These calculated values have been blurred a little, so none is exact

Crystal, Space group, Case, Method, Remark, Result
low quartz (SiO2), -, C_Si-Ga_Si pair, approximate HSE06, -, reaction energy gain for C_Si(0) + Ga_Si(-1) → C_Si–Ga_Si(-1) 0.87 eV
α-Al2O3, R-3c, Si_Al-V_Al pair, approximate HSE06, Si_Al–v_Al can rearrange into a lower defect; v_Al can rearrange into a lower defect, association energy for Si_Al(+1) + v_Al(0) → Si_Al–v_Al(+1) 0.88 eV
wurtzite AlN, -, zinc replacing an aluminum atom paired with the aluminum vacancy, approximate HSE06, Zn_Al–v_Al(-4) may not be converged; Zn_Al–v_Al can rearrange into a lower defect; v_Al can rearrange into a lower defect, binding energy (positive if they attract) (Zn_Al(-1) + v_Al(-3) → Zn_Al–v_Al(-4)) -1.45 eV
C, Fd-3m, first-neighbour pair formed by substitutional Be on the C site and a single S atom replacing C, approximate HSE06, -, binding energy at E_F = the valence band's top 2.18 eV
diamond cubic Si, Fd-3m, Ge on Si's site next to interstitial Fe, approximate HSE06, -, association energy for Ge_Si(0) + Fe_i(0) → Ge_Si–Fe_i(0) -0.01 eV
β-Ga2O3, -, "vacancy on the gallium site paired with an extra, interstitial hydrogen atom", approximate HSE06, v_Ga–H_i can rearrange into a lower defect; v_Ga can rearrange into a lower defect, complex binding energy for total charge -2 2.72 eV
bulk 2H-WS2, -, tungsten vacancy beside niobium on the tungsten site, approximate HSE06, Nb_W–v_W(-3) may not be converged, defect-pair binding energy for Nb_W(-1) + v_W(-2) → Nb_W–v_W(-3) -0.65 eV
polar orthorhombic HfO2, -, La on Hf's site next to N on O's site, approximate HSE06, -, Fermi-level-dependent binding energy at the conduction band's bottom -0.73 eV